Estimates for ideal, clean interfaces

Fm-3m NaI(110) on I-42d CuAlSe2(110) | ML-r2SCAN+rVV10 | work of interfacial separation 0.38 J m-2
trigonal Hf2N2S(0001) with a hexagonal Tb(10-11) overlayer | ML-r2SCAN+rVV10 (remark: this method failed a lab check: work of separation) | work of interfacial separation 2.97 J m-2
Pm-3n V3Sb(100) on Fm-3m PbSe(100) | ML-r2SCAN+rVV10 (remark: this method failed a lab check: work of separation) | work of interfacial separation 1.77 J m-2
hexagonal Ru7B3(10-10) with a 3C-Ag(111) overlayer | ML-r2SCAN+rVV10 | work of interfacial separation 2.76 J m-2